Approximate values from a learned model for possibly hypothetical materials (not calculations).

When NaHf4Sc4S10 in P4/n, tetragonal is calculated with ML-r2SCAN meta-GGA, the E_f is -1.87 eV per atom.
We ran ML-r2SCAN meta-GGA on Ta3O in P4/mmm, tetragonal and found that its bulk modulus B is 240 GPa.
We ran ML-r2SCAN meta-GGA on SrSi2BiAsO9 in Cmc2_1, orthorhombic and found that its estimated electronic band gap is 4.03 eV.
When TaNiGa in P63/mmc is calculated with ML-r2SCAN meta-GGA, the E_f is -0.33 eV per atom.
We ran ML-r2SCAN+rVV10 with HSE06 band edges on the rutile iridium oxide (100)/hexagonal molybdenum diselenide (0001) interface (remark: this method failed a lab check) and found that its Schottky barrier height for electrons is 1.17 eV.
When the (Cu_Nb + Nb_Cu) defect complex in Nb7Cu6 in R-3m, rhombohedral (charge: 0) is calculated with ML-r2SCAN meta-GGA, the energy cost of swapping two nearby atoms is 0.74 eV.
We ran ML-r2SCAN meta-GGA on CuHPO4(0001) surface in R-3, rhombohedral and found that its E_vac − E_VBM is 7.23 eV.
We ran ML-r2SCAN meta-GGA on CaLa(001) surface in Pnma, orthorhombic and found that its electron work function is 2.80 eV.
When an isolated Sn solute atom in Ni in Im-3m, cubic is calculated with ML-r2SCAN meta-GGA, the solution energy referenced to the solute's elemental chemical potential is 0.05 eV.
When Cd vacancy diffusion in Cd2V2O7 in Fd-3m, cubic (ion charge: 2, path: the easiest) is calculated with ML-r2SCAN on a learned potential's paths, the diffusion energy barrier is 1.11 eV.
When Mg3Cd4HgTe8 in I212121 is calculated with ML-r2SCAN and r2SCAN+rVV10, the ε_inf is 6.84.
We ran ML-r2SCAN with HSE06 band edges on the RhIn/H-terminated diamond(110) contact (remark: this method failed a lab check) and found that its Schottky barrier height for electrons is 4.91 eV.